Values estimated by a neural network for known or invented materials.

Calculations on Hf4Mg2Si3AsPt13 in Cmmm with ML-DFT-r2SCAN yield a formation energy of -0.99 eV per atom.
Calculations on Al3Ga3Fe4N2O12 in Pc with ML-DFT-r2SCAN yield a formation energy of -2.03 eV per atom.